At the ML-r²SCAN+rVV10 level, Si2Rb6Co (P-3m1) shows a mean atomic volume of 42.1 Å³ per atom.
According to ML-r²SCAN, Co12SbPC3 (Fm-3m) has a mean atomic volume of 10.06 Å³ per atom.